Surrogate-model predictions

Formula & Symmetry & System & Theory & Remark & Result \\
\hline
baddeleyite-type HfO2 & - & P substituting for Hf and Cd at a site normally held by Hf on neighbouring sites & ML-HSE06 & shallow levels aren't counted & thermodynamic 0/-1 level above the valence band 1.09 eV \\
wurtzite AlN & P63mc & nearest-neighbor pair of interstitial oxygen and a cobalt interstitial & ML-HSE06 & shallow levels aren't counted & transition level for +1/0 relative to the VBM 2.61 eV \\
α-quartz SiO2 & - & nearest-neighbor pair of Mg on the Si site and Cd at a Si site & ML-predicted HSE06 & shallow levels aren't counted & transition level for -1/-2 relative to the VBM 3.59 eV \\
α-Al2O3 & - & nearest-neighbour pair of one Ni atom in an interstitial position and the Fe-on-Al substitution & ML-HSE06 & shallow levels aren't counted & location of ε(0/-1) above the valence band edge 4.89 eV \\